Estimated by a model fitted to DFT

Within ML-r2SCAN+rVV10, Tl(0001)/FeSi-type CoSi(110) (remark: this method has passed no lab check, and failed one on pairs that react) is found to have a work of separation W_sep of 1.31 J/m2.
Within ML-r2SCAN+rVV10, Hf(0001) on Ga2O3(100) (β-gallia structure) (remark: this method failed a lab check: a work of adhesion's change between two substrates) is found to have a work of separation W_sep of 2.16 J/m2.
Cmc21 WP2(010) on F-43m AlSb(100) was studied in ML-r2SCAN+rVV10 (remark: this method failed a lab check: work of separation), where its work of separation W_sep equals 1.3 J/m2.
Within ML-r2SCAN+rVV10, Pmn21 Te2SO7(010) on I4/mmm Ca4As2O(001) is found to have a work of separation W_sep of 0.33 J/m2.
a film of hexagonal TaSi2(10-10) on trigonal Ho2O2Se(0001) was studied in ML-r2SCAN+rVV10 (remark: this method failed a lab check: work of separation), where its work of separation W_sep equals 1.71 J/m2.
I41/amd Sn(110) on Pm-3m BaSnO3(100) was studied in ML-r2SCAN+rVV10 (remark: this method failed a lab check: work of separation), where its work of separation W_sep equals 1.33 J/m2.
a film of orthorhombic FeP2(010) on wurtzite-derived Zn2PN3(100) was studied in ML-r2SCAN+rVV10, where its work of separation W_sep equals 1.3 J/m2.
a film of hexagonal C(0001) on hexagonal SrAgP(0001) was studied in ML-r2SCAN+rVV10 (remark: this method failed a lab check: work of separation), where its work of separation W_sep equals 0.77 J/m2.
Within ML-r2SCAN+rVV10, CuZn(110)/TiAl-terminated antiperovskite-type Ti3AlC(111) (remark: this method has passed no lab check, and failed one on pairs that react) is found to have a work of separation W_sep of 3.37 J/m2.
a film of Heusler Co2FeSi(100) on A15 Cr3Si(100) was studied in ML-r2SCAN+rVV10, where its work of separation W_sep equals 5.32 J/m2.
Within ML-r2SCAN+rVV10, a film of cubic Sc3InN(100) on CsCl-type TbZn(100) is found to have a work of separation W_sep of 2.38 J/m2.
Within ML-r2SCAN+rVV10, a film of fluorite-type PrH2(110) on cubic YH2(111) is found to have a work of separation W_sep of 0.92 J/m2.
a film of rhombohedral Ni3Se2(11-20) on orthorhombic Ag2GeO3(001) was studied in ML-r2SCAN+rVV10 (remark: this method failed a lab check: work of separation), where its work of separation W_sep equals 2.15 J/m2.
Rh(111)/Si3N4(10−10) (α-silicon nitride type) was studied in ML-r2SCAN+rVV10 (remark: this method failed its lab check), where its work of separation W_sep equals 2.82 J/m2.
a film of cubic ScN(100) on X1-La2SiO5(010) was studied in ML-r2SCAN+rVV10, where its work of separation W_sep equals 0.87 J/m2.
Within ML-r2SCAN+rVV10, F-43m LuNiSb(110) on I-42d CuGaSe2(110) is found to have a work of separation W_sep of 1.41 J/m2.
a film of orthorhombic Mo2C(111) on wolframite InNbO4(11-1) was studied in ML-r2SCAN+rVV10 (remark: this method failed a lab check: work of separation), where its work of separation W_sep equals 2.35 J/m2.
Within ML-r2SCAN+rVV10, a film of kagome CoSn(0001) on orthorhombic ZrSi(010) is found to have a work of separation W_sep of 3.66 J/m2.
Within ML-r2SCAN+rVV10, a film of hexagonal Be(0001) on tetragonal Bi2OS2(001) (remark: this method failed a lab check: work of separation) is found to have a work of separation W_sep of 0.69 J/m2.
Within ML-r2SCAN+rVV10, a film of orthorhombic TaVO5(101) on tetragonal Bi2O2Se(112) is found to have a work of separation W_sep of 0.49 J/m2.
a film of tetragonal Nb4O5(201) on hexagonal TlInS2(0001) was studied in ML-r2SCAN+rVV10 (remark: this method failed a lab check: work of separation), where its work of separation W_sep equals 0.46 J/m2.
Within ML-r2SCAN+rVV10, a film of hexagonal Ti(0001) on orthorhombic Ta3I7(001) (remark: this method failed a lab check: work of separation) is found to have a work of separation W_sep of 0.87 J/m2.
a film of hexagonal Pt2B(0001) on tetragonal CrO2(101) was studied in ML-r2SCAN+rVV10, where its work of separation W_sep equals 2.03 J/m2.
a film of rhombohedral HgIn(01-12) on pyrochlore Bi2Ir2O7(111) was studied in ML-r2SCAN+rVV10, where its work of separation W_sep equals 1.41 J/m2.
Within ML-r2SCAN+rVV10, Im-3m Cs(100) on Fm-3m PbS(110) (remark: this method failed a lab check: work of separation) is found to have a work of separation W_sep of 0.67 J/m2.
a film of rutile RuO2(100) on tetragonal CuAu(001) was studied in ML-r2SCAN+rVV10, where its work of separation W_sep equals 2.27 J/m2.
a film of fcc Pt(111) on chalcopyrite CuAlTe2(110) was studied in ML-r2SCAN+rVV10 (remark: this method failed a lab check: work of separation), where its work of separation W_sep equals 2.18 J/m2.
Within ML-r2SCAN+rVV10, a film of cubic LaPd3(100) on orthorhombic PtSi(100) is found to have a work of separation W_sep of 3.58 J/m2.
Within ML-r2SCAN+rVV10, Ag(001)/orthorhombic perovskite-type YAlO3(001) (remark: this method failed a lab check: a work of adhesion's change between two substrates) is found to have a work of separation W_sep of 0.92 J/m2.
Within ML-r2SCAN+rVV10, I41md TaAs(101) on Cmcm CaSO4(001) (remark: this method failed a lab check: work of separation) is found to have a work of separation W_sep of 0.31 J/m2.
Within ML-r2SCAN+rVV10, I4/m Ti5Te4(110) on P-3m1 SrMg2Sb2(10-11) (remark: this method failed a lab check: work of separation) is found to have a work of separation W_sep of 0.52 J/m2.
a film of rock-salt InTe(111) on tetragonal CoSn2(100) was studied in ML-r2SCAN+rVV10, where its work of separation W_sep equals 0.97 J/m2.